# Neural-network predictions (not simulated directly)

ML-DFT-r2SCAN gives Y$_{3}$Cu$_{3}$Ga$_{8}$ intermetallic in C2/m, monoclinic a volumetric mass density of 6.88 g cm⁻³.

ML-DFT-HSE06 predicts that Al$_{2}$(SeO$_{4}$)$_{3}$ in R$\bar{3}$, rhombohedral has a volumetric mass density of 3.50 g cm⁻³.